These calculated values have been blurred a little, so none is exact

Crystal & Symmetry & Case & Theory & Charge-conserving binding energy for Fe_Ga(0) + Li_Ga(0) → Fe_Ga–Li_Ga(0) [eV] \\
\hline
β-Ga2O3 & C2/m & Fe in place of one Ga atom next to Li in place of one Ga atom & approximate HSE06 & 0.42 \\